ML estimates for possibly hypothetical materials (not calculations).

Compound & Space group & Method & Young's modulus [GPa] \\
\hline
Rb2Ca7Sc7PdPt43 & #187 & ML-r2SCAN meta-GGA & 154 \\